Approximate values from a learned model for possibly hypothetical materials:

With ML-r2SCAN meta-GGA, we obtain for AgCaP2 (C2/m, #12) a formation energy with spin-orbit coupling of -0.62 eV/atom.
Calculations on Pd12InSb3 (P4/mmm) with ML-r2SCAN meta-GGA yield a formation energy with spin-orbit coupling of -0.39 eV/atom.
Calculations on HfNiMg (Cmcm, #63) with ML-r2SCAN meta-GGA yield a formation energy with spin-orbit coupling of -0.30 eV/atom.
With ML-r2SCAN+rVV10, we obtain for Rb2NaTaS4 (Pmm2, #25) a formation energy with spin-orbit coupling of -1.41 eV/atom.